# A fitted model's guesses for materials that may not exist

We ran ML-r2SCAN meta-GGA on the CrMo/a-ZrO$_{2}$ interface (remark: a learned potential made the glass; this method failed a lab check) and found that its effective gate work function φ$_{m}$,eff is 4.03 eV.

We ran ML-r2SCAN meta-GGA on CrWAsSb (Pmn2$_{1}$, #31) and found that its shear modulus μ is 67 GPa.

When the (001) surface of HfTiBe (P4/nmm) is calculated with an ML model of the study of adsorption in HSE06 (starting from r2SCAN's structures), the N adsorption energy (HSE06) is -3.85 eV.

We ran ML-r2SCAN meta-GGA on WSi (Cmcm, #63) and found that its intraband plasma frequency is 3.89 eV.

We ran ML-r2SCAN meta-GGA on SrCa6Rh (C2/c) and found that its formation energy is -0.14 eV atom⁻¹.

When the KNbO$_{3}$/BiLuO$_{3}$ heterojunction, coherently strained to (001)-oriented Ba$_{0.5}$Pb$_{0.5}$HfO$_{3}$ is calculated with an ML model of a dielectric-dependent hybrid + spin-orbit coupling (remark: this method failed a lab check), the valence band discontinuity ΔE$_{v}$ (positive if higher in the first layer) is -0.48 eV.

We ran ML-r2SCAN meta-GGA on Tm$_{5}$C$_{6}$N$_{4}$ (C2/c, #15) (remark: 4f levels left out) and found that its estimated E$_{g}$ is 0.00 eV.

We ran ML-r2SCAN with HSE06 band edges on Si (110) with a Sc$_{3}$RuC$_{4}$ overlayer, with La segregated at the interface (remark: this method failed a lab check) and found that its Schottky barrier Φ$_{n}$ is 0.39 eV.